Machine-learning estimates, not calculations

4H-CSi in P6₃mc, carbon-site boron complexed with an iron interstitial defect (B_C–Feᵢ) | ML-HSE06 (remark: shallow levels aren't counted) | ε(+1/0) − E_v: 1.23 eV
theta-Al₂O₃, aluminum-site magnesium complexed with aluminum-site magnesium (Mg_Al–Mg_Al) | ML-estimated HSE06 (remark: shallow levels aren't counted) | ε(+1/0) − E_v: 0.22 eV
molybdenite (MoS₂) in P6₃/mmc, molybdenum-site arsenic complexed with molybdenum-site tungsten (As_Mo–W_Mo) | surrogate HSE06 (remark: shallow levels aren't counted) | acceptor ionization energy (0/-1): 0.28 eV
m-HfO₂, hafnium-site sodium complexed with hafnium-site strontium (Na_Hf–Sr_Hf) | estimated HSE06 (remark: shallow levels aren't counted) | ε(-1/-3) − E_v: 1.6 eV
monoclinic ordered Hf₀.₅Zr₀.₅O₂ in Pc, hafnium-site titanium complexed with hafnium-site tungsten (Ti_Hf–W_Hf), modeled as an ordered alloy | estimated HSE06 (remark: shallow levels aren't counted) | ε(+3/+2) − E_v: 0.3 eV